ML estimates for known or invented materials.

compound & symmetry & case & functional & remark & result \\
\hline
BiSb₂₁As₂S₃₆ & #12 & Mgᵢ & an ML model of the study of a defect (r2SCAN+rVV10, against HSE06's band edges) & further charges may be stable & defect's formation energy in mid-gap, under the growth that favours it 0.84 eV \\
GaSb/GaAs0.0625Sb0.9375 on InP(001) & - & - & ML-HSE06+SOC & this method failed a lab check & electron barrier from the first layer into the second -0.05 eV \\
FeCo7Cu2Pt2 & P-3m1 & - & ML-r2SCAN & - & shear modulus 84 GPa \\
CaIn₂Te₄ & #1 & - & ML-r2SCAN+rVV10 & - & shear modulus 10.0 GPa \\
Ta₅Si₃ & #193 & - & ML-r2SCAN & - & energy of formation -0.56 eV/atom \\
Pd2Al3 & P-3m1 & (10-12) surface & ML-RPBE & - & adsorption energy of H by RPBE 0.04 eV \\
Cs₂SiTe₄ & #12 & - & ML-HSE06 & - & electronic permittivity 5.15 \\
junction between β-Al₀.₅In₀.₅GaO₃ and β-Al₀.₂₅Ga₁.₇₅O₃ (substrate: β-Al₀.₅In₀.₅GaO₃(010)) & - & - & an ML model of a dielectric-dependent hybrid+SOC & this method failed a lab check & hole barrier from the first layer into the second 0.11 eV \\
orthorhombic CaAg (010) on tetragonal ZnGeAs₂ (110) & - & - & ML-r2SCAN+rVV10 with HSE06 band edges & this method failed a lab check & electron barrier 0.56 eV \\
K(NH₃)₂I & #9 & - & ML-r2SCAN+rVV10 & - & mean electron mass 0.40 m_e \\
tetragonal Ta₂Ni (211) grown on hexagonal Zr (101̄1) & - & - & ML-r2SCAN+rVV10 & this method failed a lab check & work of separation 4.58 J/m² \\
AlSb & - & - & ML-r2SCAN, quasi-harmonic to first order & - & mean linear thermal expansion at 300 K by r2SCAN 4.7 10⁻⁶/K \\